Predictions of a model fitted to DFT for possibly hypothetical materials:

NaCoFeF₆ (P3̄1c, no. 163), (101̄2) facet, from the bulk band edges
functional: ML-r2SCAN+U
ionization energy: 7.4 eV

C₁₄H₁₄N₄O₄Zn (Cc, no. 9)
functional: ML-HSE06
predicted band-gap energy: 4.4 eV

TiC(100)/1L-GeSe contact
functional: ML-r2SCAN+rVV10 with HSE06 band edges
remark: this method failed a lab check
n-type Schottky barrier: 1.2 eV

Li₂Pb₂Te₃ (R3̄m, no. 166), Hf substitutional on Li (Hf_Li)
functional: ML-HSE06
remark: further charges may be stable
(-1/0) charge transition level above the VBM: 1.6 eV

KTl2F3 (Immm)
functional: ML-r2SCAN
bulk modulus B: 27 GPa

In₀.₅₆₂₅Al₀.₁₂₅Ga₀.₃₁₂₅As/InₓAl₁₋ₓAs (x = 0.3125) heterojunction, (001) orientation, at the in-plane lattice constant of In₀.₆₂₅Al₀.₃₇₅As
functional: ML-HSE06 with spin–orbit coupling
remark: this method failed a lab check
valence band discontinuity ΔE_v (positive if higher in the first layer): 0.2 eV

Ba₃ScCd₂P₇ (C2/c, no. 15), at 300 kelvin
functional: ML-r2SCAN+rVV10
isotope-pure lattice thermal conductivity (LTC): 2.0 W/m-K

BaZnF₄ (Pnma, no. 62)
functional: ML-r2SCAN
average linear thermal expansivity at room temperature: 18 ppm/°C